Learned estimates of DFT results

Compound, Method, Remark, Electron barrier [eV]
Zr6FeAl2 on 4H-SiC(0001), ML-r2SCAN with HSE06 band edges, this method failed a lab check, 0.94